Surrogate-model predictions

crystal & functional & remark & work of separation [J/m²] \\
\hline
iridium (111)/W-terminated tungsten carbide (0001) & estimated r²SCAN+rVV10 & this method has passed no lab check, and failed one on pairs that react & 6.11 \\